Estimates, from a fitted model

Each compound, then its ML-estimated static relative permittivity
SmBa2S6Sb = 23.3
SrZr(GeO3)3 = 9.9
Ba1.92Nd0.038Pr0.002Te0.04MgGe2O7 = 8.8
Sr6Re2ON6 = 15.4
NaInSnI4Cl2 = 17.4
Li2SrP2O7 = 7.3
La0.31Sr0.69TiO3 = 210
CuAs2O3.8N0.2 = 7.7